Surrogate-model predictions for materials that may not exist (not first-principles results).

## Cs2IF (space group P4/nmm, tetragonal)
ML-r²SCAN+rVV10 results
energy offset of the second conduction band from the first: 0.3 eV

## Na3WF7 (space group Cmc21)
ML-DFT (r2SCAN) results
energy offset of the second conduction band from the first: 0.1 eV

## Mg2Si3O8 (space group C2/m, monoclinic)
ML-r²SCAN+rVV10 results
energy offset of the second conduction band from the first: 2.0 eV

## CrNa2S4 (space group I-42m, tetragonal)
ML-r²SCAN+rVV10 results
energy offset of the second conduction band from the first: 0.3 eV

## Zn2SiGa2O7 (space group P-42_1m, tetragonal)
ML-DFT (r2SCAN) results
energy offset of the second conduction band from the first: 2.7 eV

## Mn2Cs2GeS4 (space group P2/c, monoclinic)
ML-DFT (r2SCAN) results
energy offset of the second conduction band from the first: 0.1 eV

## Al2CuO4 spinel
ML-DFT (r2SCAN) results
energy offset of the second conduction band from the first: 0.0 eV

## KNdO2 (space group R-3m)
ML-DFT (r2SCAN) results
energy offset of the second conduction band from the first: 2.3 eV

## MgP2O6 (space group P21/c)
ML-DFT (r2SCAN) results
energy offset of the second conduction band from the first: 1.1 eV

## Pb2KTlCl6 (space group R3, rhombohedral)
ML-r²SCAN+rVV10 results
energy offset of the second conduction band from the first: 0.1 eV

## C15H13BrCl2F2O3 (space group P-1, triclinic)
ML-r²SCAN+rVV10 results
energy offset of the second conduction band from the first: 0.1 eV

## C26H26Cl2O2P2 (space group P-1)
ML-r²SCAN+rVV10 results
energy offset of the second conduction band from the first: 0.1 eV

## Hf2SrO5 (space group P2_1, monoclinic)
ML-DFT (r2SCAN) results
energy offset of the second conduction band from the first: 0.2 eV

## Tl2ThI2Cl4 (space group I4/mmm)
ML-r²SCAN+rVV10 results
energy offset of the second conduction band from the first: 0.1 eV

## Ge8H20Br2N2 (space group P2_1/c, monoclinic)
ML-r²SCAN+rVV10 results
energy offset of the second conduction band from the first: 0.0 eV

## KRb3Te4Mo2O20 (space group P-1)
ML-DFT (r2SCAN) results
energy offset of the second conduction band from the first: 0.1 eV